Machine-learning estimates, not calculations

monoclinic HfO2 (P21/c), Be on Hf's site next to Sc on Hf's site
functional: ML-HSE06
remark: shallow levels aren't counted
+1/0 level relative to the VBM: 0.64 eV